Estimated by a model fitted to DFT

| formula | case | functional | binding energy (attraction positive) for Cl_P(+1) + W_Ga(0) → Cl_P–W_Ga(+1) [eV] |
|---|---|---|---|
| zinc-blende GaP | Cl_P-W_Ga complex | surrogate HSE06 | 1.23 |